Er3TlGeS7 (space group P63) by ML-r²SCAN → phonon free energy at 100 K 28.8 meV atom⁻¹
B₃H₂₀Mg₂N₃ (space group P2₁/c, No. 14) by ML-r2SCAN+rVV10 → stiffness matrix element C33 37 GPa
CH₃N₄NaO₂ (space group P2₁/c, No. 14) by ML-r2SCAN+rVV10 → Debye characteristic temperature 415 K
P₁₁Tl₃ (space group Cm, No. 8) by ML-r²SCAN → effective e33 along the optimum direction 0.47 C/m2
F₁₀N₂NiZn (space group P2₁/c, No. 14) by ML-r²SCAN → cohesive energy with SOC 3.24 eV atom⁻¹
Al₃CdCu₂PS₅ (space group P4̄, No. 81) by ML-r2SCAN+rVV10 and r2SCAN → electron-polaron binding energy Eb 20 meV
AgMg₅ (space group P4/mmm, No. 123) by ML-r²SCAN → stiffness matrix element C44 38.8 GPa
AlFeMoTa (space group F4̄3m, No. 216) by ML-r²SCAN → electronic DOS at the Fermi energy 0.588 per eV per atom
Al₆Ga₂Pt (space group P6̄2m, No. 189) by ML-r²SCAN → electrical resistivity times electron mean free path (ρ·λ) for transport along the best axis 8.5 ×10⁻¹⁶ Ω m²
C20H16Cu2N4O21Cr8 (space group P-1) by ML-r2SCAN+rVV10 → K/G 2.10
Mg₃S₆Zr₂ (space group R3̄c, No. 167) by ML-r2SCAN+rVV10 → imaginary part of the dielectric constant due to interband transitions at 0.75 eV 3.25
K2AgCl3 (space group Pnma), (001) surface by ML-r2SCAN+rVV10 → tensile surface stress τ averaged over in-plane directions 0.00 N/m
Cd₃MgO₄ (space group Pmn2₁, No. 31) by ML-r²SCAN → highest LO phonon frequency at Γ 569 cm⁻¹
CuScTe2O8 (space group P-1) by ML-r²SCAN → m*_DOS (electrons) 0.71 mₑ
Cs4ZnW3O12 (space group P-1) by ML-r2SCAN+SOC → r²SCAN energy gap with spin-orbit interaction 5.04 eV
Sc3GaN (space group Pm-3m) by ML-r²SCAN → average speed of sound 5.18 km s⁻¹